Predictions of a model fitted to DFT (not simulated directly):

crystal & symmetry & method & result \\
\hline
In2Ga4O9 & P63/mcm & ML-r²SCAN & gap to the next-higher conduction band 1.3 eV \\
MnMo6Te6 & C2/m & ML-r²SCAN+rVV10 & Pugh's ductility index (B/G) 1.8 \\
AgAs & P63/mmc & ML-r²SCAN & imaginary dielectric function ε_2 (interband only) at 1.25 eV 21 \\
Zr2Sc8Si2Te11 & R-3m & ML-r²SCAN+rVV10 & longitudinal sound velocity 4.4 km/s \\